Estimates, from a fitted model

Columns: ML-estimated IP [eV]; ML-estimated total thermal conductivity [W/(cm K)]
triclinic VBr5 (P-1) is 7.23 0.0088
Sr3BCNCl2 is 4.37 0.0199
Ge4H8SeBr2C2O2 is 6.42 0.0109
Cu1.83Li0.17SnS3 is 5.46 0.0173
RbCe3Si2S9 is 5.10 0.0108
Na2ZnH6N2Cl4 is 7.12 0.0110
AlSe is 5.89 0.143
Rb3Sb2Cl9 (P-3m1) is 6.35 0.0050